Learned estimates of DFT results for known or invented materials (not calculations).

Calculations on Sr5Rh3 [C2/c] with ML-r²SCAN+rVV10 yield a predicted energy band gap of 0.0 eV. Calculations on lithium superoxide [#14] with ML-DFT (r2SCAN) yield a predicted energy band gap of 0.5 eV. With ML-r²SCAN+rVV10, we obtain for C₄H₁₆Br₆N₂Sn [#58] an effective hole mass of 2.7 m₀. With ML-HSE06 with spin–orbit coupling, we obtain for the junction between Ga₀.₈₇₅In₀.₁₂₅Sb and AlSb grown on Hg₀.₀₆₂₅Zn₀.₉₃₇₅Te(001) (remark: this method failed a lab check) a conduction band lineup (AlSb measured from In₀.₁₂₅Ga₀.₈₇₅Sb) of 0.5 eV. With ML-B3LYP, we obtain for Eu₂Ti₂O₇ [#12] a predicted energy band gap of 2.8 eV. Calculations on Sc8PTe3S3 [R-3m] with ML-hybrid DFT (HSE06) yield a predicted energy band gap of 0.0 eV. With ML-hybrid DFT (HSE06), we obtain for an IrPSe(100) slab [#61] (from the bulk band edges) an E_vac − E_VBM of 6.0 eV. With ML-DFT (r2SCAN), we obtain for a-Si-Ga-O (cation ratio Si:Ga = 63:37) (remark: a learned potential made the glass) a static dielectric constant ε0 of 5.6. Calculations on interstitial H (Hᵢ) in barium tellurate [#14] with ML-DD-RSH-CAM (remark: further charges may be stable) yield an ε(+1/0) − Ev of 4.8 eV. With ML-DFT (r2SCAN), we obtain for nickel-lanthanum-boron-phosphorus metallic glass (69 at.% Ni, 11 at.% La, 9 at.% B and 11 at.% P) (remark: a learned potential made the glass; the modulus is about 15% above a fully relaxed glass's) a Young's modulus of 96 GPa. With ML-r²SCAN+rVV10, we obtain for Mo(110) on W2B(101) (CuAl2 structure) (remark: this method failed a lab check) an ideal work of separation (W_sep) of 5.4 J/m2. Calculations on a-B-Al-Li-O (cation ratio B:Al:Li = 63:19:18) with ML-r²SCAN+rVV10 (remark: a learned potential made the glass) yield a formation energy per atom of -2.7 eV per atom. With ML-DD-RSH-CAM with spin-orbit coupling, we obtain for CdBeS2 [R3m] a predicted energy band gap of 3.6 eV. With ML-r²SCAN+rVV10, we obtain for bilayer ScPS4 (remark: this method failed a lab check) an interfacial work of separation of 0.23 J/m2. With ML-r²SCAN+rVV10, we obtain for a Sn₃O₅Te(110) slab [#4] a γ_surf of 0.7 J/m2. With an ML model of the bands' velocities (r²SCAN, with PBEsol's spin-orbit correction), we obtain for Y₆GaSe₅ [#12] an unscreened plasma frequency ωp from the r²SCAN functional of 4.1 eV. Calculations on NbBeB4 [Cmmm] with ML-r²SCAN+rVV10 yield an incompressibility of 248 GPa. Calculations on a Zn substitutional on Al (Zn_Al) in Al₂Te₂Se [#44] with an ML model of the study of a defect (r²SCAN+rVV10, against HSE06's band edges, with one trapped carrier's self-interaction removed) (remark: further charges may be stable) yield a ΔHf of the defect at EF = E_VBM + Eg/2 in its most favorable growth limit of 0.2 eV. With ML-DFT (r2SCAN), we obtain for the (111) surface of Mo3Ge [Pm-3n] a γ_surf of 2.8 J/m2. Calculations on the junction between Ga₀.₁₂₅Al₀.₈₇₅As and Ga₀.₈₁₂₅Al₀.₁₈₇₅As grown on GaAs(001) with ML-HSE06 with spin–orbit coupling (remark: this method failed a lab check) yield a conduction band lineup (Al₀.₁₈₇₅Ga₀.₈₁₂₅As measured from Al₀.₈₇₅Ga₀.₁₂₅As) of 0.0 eV. With ML-hybrid DFT (HSE06), we obtain for a P substitutional on Si (P_Si) in Ag₂HgSiS₄ [#31] (remark: further charges may be stable) an ε(+1/0) − Ev of 1.7 eV. Calculations on Ga(010)/Ca-ended CaZrO₃(010) (orthorhombic perovskite type) with ML-r²SCAN+rVV10 with HSE06 band edges yield an n-type Schottky barrier height of 1.6 eV. Calculations on AgZnBO3 [P-1] with ML-rev-vdW-DF2 yield a formation energy per atom of -1.6 eV per atom. With ML-DFT (r2SCAN), we obtain for a dilute Ru impurity in tin [#141] an enthalpy of dissolution of the solute from its elemental form of 1.0 eV. With ML-DFT (r2SCAN), we obtain for amorphous B58Hf42 oxynitride with 25% N (remark: a learned potential made the glass) a static dielectric constant ε0 of 11. With ML-r²SCAN+rVV10, we obtain for Ni₃RuSb₃ [#63] a formation energy per atom of -0.1 eV per atom. With ML-DFT (r2SCAN), we obtain for Ta₅B [#65] a formation energy per atom of -0.2 eV per atom. Calculations on MgZn3SO3 [P-6m2] with ML-B3LYP yield a formation energy per atom of -1.7 eV per atom. With ML-DFT (r2SCAN), we obtain for zinc-nickel-tantalum metallic glass (65 at.% Zn, 23 at.% Ni and 12 at.% Ta) (remark: a learned potential made the glass) a mass per unit volume of 9.4 g/cm^3. With ML-DFT (r2SCAN), we obtain for Ba7Sc6Al2O19 [P63/mmc] a static k value of 20. Calculations on a neutral vacant Ti site (Va_Ti) in Ra₂Gd₂TiB₄N₂O₁₀ [#4] (μ_Ti at the Ti-rich limit) with ML-DFT (r2SCAN) yield a defect formation enthalpy ΔHf of 12.2 eV. Calculations on the NbPd₃–6H-SiC(0001̄) interface with ML-r²SCAN with HSE06 band edges (remark: this method failed a lab check) yield an n-type Schottky barrier height of 1.0 eV.